Properties predicted by machine learning for known or invented materials.

With ML-DFT-r2SCAN, we obtain for orthorhombic Eu3AsO7 (Cmcm, #63) a m_e* of 12 m_0. Calculations on trigonal RbTlRe2O8 (P-3m1, #164) (at 300 kelvin) with ML-DFT-r2SCAN yield a κ_L (isotopically pure) of 0.6 W m-1 K-1.